Machine-learning estimates, not calculations

With estimated HSE06, we obtain for Ag on C's site next to Ti on Si's site in 4H-SiC (P63mc) (remark: shallow levels aren't counted) a (-2/-1) charge transition level above the VBM of 2.29 eV. Calculations on the Mn–Ba complex (Mn_Ga–Ba_Ga) in wurtzite GaN (P6_3mc) with surrogate HSE06 (remark: shallow levels aren't counted) yield a (-2/-1) charge transition level above the VBM of 2.49 eV. Calculations on the O–I complex (O_i–I_O) in monoclinic HfO2 with ML-estimated HSE06 (remark: shallow levels aren't counted) yield a (-1/+1) charge transition level above the VBM of 2.48 eV. With ML-estimated HSE06, we obtain for the Mg–I complex (Mg_Al–I_O) in α-Al2O3 (remark: shallow levels aren't counted) a (0/+1) charge transition level above the VBM of 1.4 eV. With surrogate HSE06, we obtain for the Sr–Sc complex (Sr_B–Sc_B) in hexagonal BN (remark: shallow levels aren't counted) a (-2/-1) charge transition level above the VBM of 5.41 eV. Calculations on Ca on Zr's site next to interstitial K in monoclinic ZrO2 (P21/c) with ML-predicted HSE06 (remark: shallow levels aren't counted) yield a (-1/+1) charge transition level above the VBM of 1.11 eV. With ML-predicted HSE06, we obtain for F on O's site next to interstitial C in alpha-quartz SiO2 (P3221) (remark: shallow levels aren't counted) a (+1/+2) charge transition level above the VBM of 1.17 eV. Calculations on the K–Cr complex (K_i–Cr_i) in Si-I with ML-predicted HSE06 (remark: shallow levels aren't counted) yield a (+1/+2) charge transition level above the VBM of 0.69 eV.